Surrogate-model predictions

| Compound | Functional | Work of separation (WoS) [J m-2] |
|---|---|---|
| Im-3m W(110) on Fm-3m Th(100) | ML-estimated r2SCAN+rVV10 | 3.6 |
| Im-3m Na(100) on Pmmn RuB2(001) | ML-estimated r2SCAN+rVV10 | 1.7 |